Machine-learning estimates, not calculations

We ran ML-estimated HSE06 on the V_N defect as a nearest neighbour of a single In atom replacing Si in beta-Si3N4 (remark: shallow levels aren't counted) and found that its ε(-1/-2) measured down from the conduction band edge is 1.87 eV. When the Hf_Ga-Zr_Ga complex in alpha-GaN is calculated with ML-HSE06, the binding energy (positive if they attract) (Hf_Ga(+1) + Zr_Ga(+1) + e⁻ → Hf_Ga–Zr_Ga(+1)) is -0.19 eV. We ran ML-r2SCAN on Al migration by the interstitial mechanism in Si (Fd-3m) (diamond-cubic, charge +3) and found that its hopping barrier for long-range diffusion is 0.93 eV. When S replacing an O atom beside Ge at a Zr site in baddeleyite (ZrO2) is calculated with surrogate HSE06, the binding energy (positive if they attract) (Fermi level at the host's own trapped hole's level) is 1.12 eV. When a complex of substitutional Si on the Ge sublattice and Sr at a Ge site in rutile GeO2 is calculated with ML-predicted HSE06, the binding energy for Si_Ge(0) + Sr_Ge(+2) → Si_Ge–Sr_Ge(+2) is 0.47 eV. We ran ML-estimated HSE06 on phosphorus in place of one boron atom paired with an extra, interstitial sodium atom in hexagonal BN and found that its fixed-charge binding energy (q = +3) is -1.83 eV. We ran ML-estimated r2SCAN on diffusing S interstitials in the 0 charge state in litharge-type SnO and found that its rate-limiting migration barrier is 0.85 eV. When Be on Si's site next to interstitial N in 4H-SiC is calculated with ML-predicted HSE06 (remark: shallow levels aren't counted), the energy of the +1/0 transition above the valence band top is 0.78 eV. We ran estimated HSE06 on one Hf atom in place of a host Ti atom in the first coordination shell of Si on the O sublattice in anatase TiO2 (remark: shallow levels aren't counted) and found that its transition level above valence band (+2/0) is 2.99 eV. When an extra Li atom between lattice sites directly beside an empty Al lattice site in wurtzite AlN (P63mc) is calculated with ML-estimated HSE06, the binding energy of the complex formed via v_Al(-3) + Li_i(+1) → v_Al–Li_i(-2) is 3.89 eV. We ran ML-r2SCAN on Hf in interstitial configuration in the +2 charge state in zinc-blende GaP and found that its diffusion barrier is 1.72 eV. When N on O's site next to interstitial Fe in β-Ga2O3 is calculated with ML-HSE06, the binding energy (positive if they attract) (Fermi level at the host's own trapped hole's level) is -2.68 eV.